Machine-learning estimates (not first-principles results):

crystal	space group	theory	VLT (10 nm film) [%]
AgMg4RuY2	Amm2, No. 38	ML-r²SCAN	27.9
Ge4Sr3Zr2	C2/m, No. 12	ML-r²SCAN	30.1
NiPt3Rh2	P-3m1	ML-r²SCAN	15.8
InNi2Zr	Amm2, No. 38	ML-r²SCAN	22.8